Machine-learning estimates, not calculations

[estimated r²SCAN+rVV10] cubic iridium(111) grown on hexagonal niobium diboride (10-11): work of separation = 4.17 J/m²
[estimated r²SCAN+rVV10] orthorhombic perovskite yttrium scandate (100) grown on cubic aluminum arsenide (110): work of separation = 1.92 J/m²
[estimated r²SCAN+rVV10] cubic CoGa(110) grown on hexagonal gallium nitride (11-20) (remark: this method failed a lab check: work of separation): work of separation = 1.55 J/m²
[estimated r²SCAN+rVV10] cubic calcium(110) grown on hexagonal molybdenum disulfide (0001) (remark: this method failed a lab check: work of separation): work of separation = 1.27 J/m²
[estimated r²SCAN+rVV10] cubic ZrIr3(100) grown on cubic aluminum arsenide (110) (remark: this method failed a lab check: work of separation): work of separation = 3.56 J/m²
[estimated r²SCAN+rVV10] Pm-3m ScAl3(111) on P-3m1 Sb2Te(0001): work of separation = 0.87 J/m²
[estimated r²SCAN+rVV10] α-V3S(101) grown on cubic lanthanum hexaboride (111): work of separation = 2.55 J/m²
[estimated r²SCAN+rVV10] cubic YMg(110) grown on rhombohedral KNdS2(10-14) (remark: this method failed a lab check: work of separation): work of separation = 0.97 J/m²
[estimated r²SCAN+rVV10] tantalum nitride (10-10) [P-62m] grown on rhombohedral RbSmSe2(10-14) (remark: this method failed a lab check: work of separation): work of separation = 1.72 J/m²
[estimated r²SCAN+rVV10] orthorhombic scandium monosilicide (010) grown on emplectite BiCuS2(100) (remark: this method failed a lab check: work of separation): work of separation = 2.03 J/m²
[estimated r²SCAN+rVV10] B3 beryllium telluride (110) grown on orthorhombic osmium diphosphide (101): work of separation = 1.08 J/m²
[estimated r²SCAN+rVV10] orthorhombic bismuth tantalate (110) grown on hexagonal BaAgSb(10-12): work of separation = 1.38 J/m²
[estimated r²SCAN+rVV10] hexagonal close-packed lutetium(0001) grown on cubic LaCd(111): work of separation = 2.05 J/m²
[estimated r²SCAN+rVV10] Pmn21 Cu2HgSiSe4(010) on P-3m1 Nd2O2S(0001): work of separation = 0.7 J/m²
[estimated r²SCAN+rVV10] hexagonal close-packed lutetium(0001) grown on orthorhombic platinum silicide (100): work of separation = 4.33 J/m²
[estimated r²SCAN+rVV10] P-3m1 TiTe2(0001) on Fd-3m YNi2(111): work of separation = 1.93 J/m²